# Output of a DFT surrogate for real and hypothetical materials

Cr$_{2}$AgAl$_{3}$ (No. 187) was studied in ML-r2SCAN, where its Poisson's ratio (μ) equals 0.236.
TiMoC$_{2}$ (No. 166) was studied in ML-r2SCAN, where its Poisson's ratio (μ) equals 0.216.